Estimates from a network trained on simulations:

compound	functional	remark	hole barrier from the first layer into the second [eV]
AlSb0.125As0.875/Al0.25Ga0.75As0.625Sb0.375 heterostructure, pseudomorphic on InP(001)	ML-HSE06 + SOC	this method failed a lab check	-0.52
In0.5Ga0.5As0.9375P0.0625/Ga0.3125In0.6875P heterostructure, pseudomorphic on Zn0.625Cd0.375Se(001)	ML-HSE06 + SOC	this method failed a lab check	0.41
In0.125Al0.875As0.25Sb0.75/Ga0.5625Al0.4375Sb heterostructure, pseudomorphic on GaAs0.1875P0.8125(001)	ML-HSE06 + SOC	this method failed a lab check	-0.36
Hg0.6875Mg0.3125Se/Zn0.0625Cd0.9375Se0.125Te0.875 on Al0.125Ga0.875Sb(110)	ML-HSE06 + SOC	this method failed a lab check	-0.69
In0.1875Ga0.8125P0.8125Sb0.1875/In0.1875Al0.625Ga0.1875P on InP(001)	ML-HSE06 + SOC	this method failed a lab check	0.56
Cd0.5Hg0.5S/Zn0.625Cd0.375S0.5Se0.5 heterostructure, pseudomorphic on GaAs(001)	ML-HSE06 + SOC	this method failed a lab check	0.05
Ge/AlP0.8125As0.1875 heterostructure, pseudomorphic on Ge(001)	ML-HSE06 + SOC	this method failed a lab check	1.40
Ga0.3125Al0.6875As/Ga0.4375In0.5625P heterostructure, pseudomorphic on InP(110)	ML-HSE06 + SOC	this method failed a lab check	0.10